Machine-learning estimates, not calculations

ML-estimated HSE06 run on baddeleyite (ZrO2), O-site Te complexed with a F interstitial finished: binding energy Eb for (Te_O–F_i)^{6+} from Te_O^{6+} + F_i^{0} (positive if bound) = 1.55 eV
ML-predicted HSE06 run on monoclinic HfO2 (space group P21/c), La on Hf's site next to interstitial F (remark: shallow levels aren't counted) finished: transition level ε(0/2-) measured from the VBM = 1.69 eV
estimated HSE06 run on diamond cubic Si (space group Fd-3m), S on Si's site next to interstitial Be finished: binding energy Eb for neutral pair from neutral constituents (positive if bound) = 1.2 eV
surrogate HSE06 run on α-Al2O3, O-site Se complexed with Al-site Sn finished: binding energy Eb for EF at the CBM (positive if bound) = 0.58 eV
ML-HSE06 run on wurtzite ZnO (space group P63mc), Ag on Zn's site next to interstitial Cr (remark: shallow levels aren't counted) finished: transition level ε(2+/+) measured from the VBM = 0.92 eV